Output of a DFT surrogate for materials that may not exist (not simulated directly)

1. ScSiZr [P4/nmm], Sc–Zr exchange defect, charge: 0: ML-r2SCAN meta-GGA site-exchange energy for two neighboring atoms 0.3 eV
2. Al3Ga2SnSr5 [P-6m2], Sn–Al exchange defect, charge: 0: ML-r2SCAN meta-GGA site-exchange energy for two neighboring atoms 0.7 eV
3. Ti2Ru9Zn [P4/mmm], Ru and Zn on each other's sites, charge: 0: ML-r2SCAN meta-GGA site-exchange energy for two neighboring atoms -0.3 eV
4. AgSn2Si2 [I4/mmm], Sn and Si on each other's sites, charge: 0: ML-r2SCAN meta-GGA site-exchange energy for two neighboring atoms 0.4 eV
5. Co7STi8 [Pm-3m], Co–Ti exchange defect, charge: 0: ML-r2SCAN meta-GGA site-exchange energy for two neighboring atoms 1.6 eV
6. AlB3Ga2 [P63/mmc], Al–B exchange defect, charge: 0: ML-r2SCAN meta-GGA site-exchange energy for two neighboring atoms 2.5 eV
7. AgCuO4Y2 [P-4m2], Y–Ag exchange defect, charge: 0: ML-r2SCAN meta-GGA site-exchange energy for two neighboring atoms 3.4 eV
8. Ca2InZn3 [Cm], Ca–In exchange defect, charge: 0: ML-r2SCAN meta-GGA site-exchange energy for two neighboring atoms 1.6 eV